Surrogate-model predictions

Within estimated r²SCAN+rVV10, the Ca(111)/Si-terminated Mo5Si3(110) interface (remark: this method has passed no lab check, and failed one on pairs that react) is found to have a work of separation of 2.25 J m-2.

Within estimated r²SCAN+rVV10, a film of hexagonal WC(10-10) on cubic CsHgF3(100) (remark: this method failed a lab check: work of separation) is found to have a work of separation of 1.28 J m-2.